Crystal & Space group & Case & Functional & Remark & Result \\
\hline
Rh (001)/TaN-ended ε-TaN-type TaN (11$\bar{2}$1) interface & - & - & ML-r²SCAN+rVV10 & this method failed a lab check & W$_{sep}$ 4.23 J/m^2 \\
Hf4 In2 N3 & #164 & - & ML-DFT (r2SCAN) & - & estimated bandgap energy 0.00 eV \\
Cr1 O5 Y2 & #62 & for T = 300 K & ML-r²SCAN+U & - & isotopically pure lattice thermal conductivity 7.9 W/m-K \\
Ag2ZrV5Te8 & P-1 & - & ML-r²SCAN+rVV10 & - & ε$_{s}$ 21.1 \\